Rough figures, taken from calculations and perturbed at random.

We report the approximate HSE06 binding energy (positive if they attract) (between neutral defects) for the Ga-As pair (Ga_i–As_N) in wurtzite GaN (P63mc) as 0.32 eV.
For the Sn-N pair (Sn_In–N_P) in zincblende InP, we find the approximate HSE06 binding energy (positive if they attract) (between neutral defects) to be -0.3 eV.
Turning to the Mg-Ge pair (Mg_Ga–Ge_Ga) in wurtzite GaN, the approximate HSE06 binding energy (positive if they attract) (between neutral defects) amounts to 3.3 eV.
For Be on Ga's site next to In on Ga's site in wurtzite GaN (P63mc), we find the approximate HSE06 binding energy (positive if they attract) (between neutral defects) to be 0.54 eV.
Using approximate HSE06, we find that the binding energy (positive if they attract) (between neutral defects) for the N-N pair (N_Si–N_Si) in diamond cubic Si is 2.75 eV.
